Machine-learning estimates, not calculations

ML-r2SCAN+rVV10 predicts that cubic InP(111)A/trigonal Ge2As2Te5(0001) has a work of separation of 0.39 J m⁻².